ML-r2SCAN with hybrid band edges gives amorphous La0.8Zr0.2O1.16N0.29 on monolayer MoS2 (remark: a learned potential made the glass; this method failed a lab check) an electron barrier of 2.9 eV.

ML-r2SCAN with hybrid band edges gives a-Ti0.8La0.2O1.9 on a monolayer WS2 substrate (remark: a learned potential made the glass; this method failed a lab check) an electron barrier of 0.7 eV.

ML-r2SCAN with hybrid band edges predicts that a-Ga0.7Hf0.3O1.2N0.3 on a monolayer MoS2 substrate (remark: a learned potential made the glass; this method failed a lab check) has an electron barrier of 1.0 eV.

ML-r2SCAN with hybrid band edges predicts that a-Mg0.6Ta0.4O1.16N0.29 on a 4H-SiC substrate (remark: a learned potential made the glass; this method failed a lab check) has an electron barrier of 0.1 eV.

ML-r2SCAN with hybrid band edges predicts that amorphous Al0.6Pb0.4O1.7 on monolayer MoS2 (remark: a learned potential made the glass; this method failed a lab check) has an electron barrier of 1.6 eV.

ML-r2SCAN with hybrid band edges gives a-Sn0.8Al0.2N1.27 on a 4H-SiC substrate (remark: a learned potential made the glass; this method failed a lab check) an electron barrier of -1.5 eV.

ML-r2SCAN with hybrid band edges gives a-Hf0.9Si0.1O2 on an InGaSb2 substrate (remark: a learned potential made the glass; this method failed a lab check) an electron barrier of 3.1 eV.

ML-r2SCAN with hybrid band edges predicts that a-Ti0.8Zn0.2O1.8 on an In2AsP substrate (remark: a learned potential made the glass; this method failed a lab check) has an electron barrier of 1.7 eV.

ML-r2SCAN with hybrid band edges gives amorphous Nd0.8Hf0.2O1.6 on GaN (remark: a learned potential made the glass; this method failed a lab check; 4f levels left out) an electron barrier of 1.5 eV.

ML-r2SCAN with hybrid band edges predicts that a-Ta0.8Zr0.2O2.4 on a GaN substrate (remark: a learned potential made the glass; this method failed a lab check) has an electron barrier of 1.3 eV.

ML-r2SCAN with hybrid band edges predicts that amorphous In2O3 on 4H-SiC (remark: a learned potential made the glass; this method failed a lab check) has an electron barrier of -1.8 eV.

ML-r2SCAN with hybrid band edges predicts that a-Ga0.7Sn0.3O1.65 on a GaN substrate (remark: a learned potential made the glass; this method failed a lab check) has an electron barrier of -0.5 eV.

ML-r2SCAN with hybrid band edges gives amorphous Pr2Zr2O7 on GaN (remark: a learned potential made the glass; this method failed a lab check; 4f levels left out) an electron barrier of 1.6 eV.

ML-r2SCAN with hybrid band edges predicts that a-B0.7Mg0.3O1.35 on an InGaAs2 substrate (remark: a learned potential made the glass; this method failed a lab check) has an electron barrier of 4.3 eV.

ML-r2SCAN with hybrid band edges gives a-Ta0.9Al0.1O2.4 on a monolayer WSe2 substrate (remark: a learned potential made the glass; this method failed a lab check) an electron barrier of 0.3 eV.

ML-r2SCAN with hybrid band edges gives a-Si0.7Be0.3O1.7 on a 4H-SiC substrate (remark: a learned potential made the glass; this method failed a lab check) an electron barrier of 2.8 eV.

ML-r2SCAN with hybrid band edges gives a-SiO1.22N0.52 on a 4H-SiC substrate (remark: a learned potential made the glass; this method failed a lab check) an electron barrier of 2.5 eV.

ML-r2SCAN with hybrid band edges gives a-Sc0.7Zr0.3O1.5 on a GaN substrate (remark: a learned potential made the glass; this method failed a lab check) an electron barrier of 1.5 eV.

ML-r2SCAN with hybrid band edges gives a-Al2Be2O5 on an InP substrate (remark: a learned potential made the glass; this method failed a lab check) an electron barrier of 3.4 eV.

ML-r2SCAN with hybrid band edges predicts that amorphous Nd0.9Be0.1O1.45 on Si (remark: a learned potential made the glass; this method failed a lab check; 4f levels left out) has an electron barrier of 1.8 eV.

ML-r2SCAN with hybrid band edges predicts that amorphous Nb0.6Hf0.4O1.4N0.6 on 4H-SiC (remark: a learned potential made the glass; this method failed a lab check) has an electron barrier of -0.7 eV.

ML-r2SCAN with hybrid band edges predicts that a-Hf0.6Er0.4O1.8 on a 4H-SiC substrate (remark: a learned potential made the glass; this method failed a lab check; 4f levels left out) has an electron barrier of 0.6 eV.

ML-r2SCAN with hybrid band edges predicts that amorphous LaYO3 on Si (remark: a learned potential made the glass; this method failed a lab check) has an electron barrier of 1.7 eV.

ML-r2SCAN with hybrid band edges gives a-Hf0.9Si0.1O2 on a monolayer MoS2 substrate (remark: a learned potential made the glass; this method failed a lab check) an electron barrier of 2.4 eV.

ML-r2SCAN with hybrid band edges gives amorphous Ge0.9Al0.1O1.95 on monolayer MoSe2 (remark: a learned potential made the glass; this method failed a lab check) an electron barrier of 0.3 eV.

ML-r2SCAN with hybrid band edges predicts that a-LuScO3 on a GaAs substrate (remark: a learned potential made the glass; this method failed a lab check) has an electron barrier of 2.1 eV.

ML-r2SCAN with hybrid band edges gives a-Sm0.7Mg0.3O1.35 on a GaN substrate (remark: a learned potential made the glass; this method failed a lab check; 4f levels left out) an electron barrier of 1.2 eV.

ML-r2SCAN with hybrid band edges predicts that a-Ti0.6Y0.4O1.8 on a monolayer MoS2 substrate (remark: a learned potential made the glass; this method failed a lab check) has an electron barrier of 1.6 eV.

ML-r2SCAN with hybrid band edges predicts that a-Si0.9Al0.1O1.19N0.51 on a GaN substrate (remark: a learned potential made the glass; this method failed a lab check) has an electron barrier of 3.4 eV.

ML-r2SCAN with hybrid band edges gives a-Nb0.9Ge0.1O2.45 on a monolayer WS2 substrate (remark: a learned potential made the glass; this method failed a lab check) an electron barrier of 0.0 eV.

ML-r2SCAN with hybrid band edges predicts that amorphous La1O0.33N0.78 on monolayer MoS2 (remark: a learned potential made the glass; this method failed a lab check) has an electron barrier of 1.6 eV.

ML-r2SCAN with hybrid band edges gives amorphous B0.6Ti0.4O1.46N0.16 on Si3Ge (remark: a learned potential made the glass; this method failed a lab check) an electron barrier of 1.0 eV.